Rough figures, taken from calculations and perturbed at random

Task: estimate the approximate HSE06 result for Sc on Hf's site next to Sr on Hf's site in HfO2 (space group Pca21) (remark: the host may rearrange around Sc_Hf–Sr_Hf(+1); the host may rearrange around Sr_Hf(+1)).
Answer: binding energy (positive if they attract) (Sc_Hf(0) + Sr_Hf(+1) → Sc_Hf–Sr_Hf(+1)) 0.94 eV

Q: What does approximate HSE06 give for a Hf–La defect pair (Hf_{Al}–La_{Al}) in α-aluminum oxide (remark: Hf_Al–La_Al(+3) may not be converged)?
A: The binding energy (positive if they attract) (Hf_Al(+1) + La_Al(+2) → Hf_Al–La_Al(+3)) is -0.15 eV.